Calculated results with some random noise added

polar orthorhombic HfO2, O monovacancy and Si on the Hf sublattice side by side | approximate HSE06 | fixed-charge binding energy (q = 0): 0.51 eV